Estimates for ideal, clean interfaces

When the LaNi2(111)/Be(0001) interface is calculated with surrogate r2SCAN+rVV10, the work of separation is 2.6 J/m².

We ran surrogate r2SCAN+rVV10 on I4/mmm ZrH2(101) on Pnma SrNbO3(010) and found that its work of separation is 1.9 J/m².

We ran surrogate r2SCAN+rVV10 on the TiW(111) [bcc (111)]/Ta(111) interface and found that its work of separation is 6.9 J/m².

We ran surrogate r2SCAN+rVV10 on the Mo3B2(201)/YSe(100) interface and found that its work of separation is 2 J/m².

When the HgIn(01-12)/NdPt2(111) interface is calculated with surrogate r2SCAN+rVV10, the work of separation is 2.4 J/m².

We ran surrogate r2SCAN+rVV10 on O-terminated PdCoO2(0001) covered by Ag(001) (remark: this method has passed no lab check, and failed one on pairs that react) and found that its work of separation is 2.6 J/m².

We ran surrogate r2SCAN+rVV10 on the MoP(10-10)/Ta2Si(211) interface and found that its work of separation is 3.4 J/m².

When the TaN(10-11) (P-62m)/cubic HfO2(110) interface is calculated with surrogate r2SCAN+rVV10 (remark: this method failed a lab check: work of separation), the work of separation is 2.2 J/m².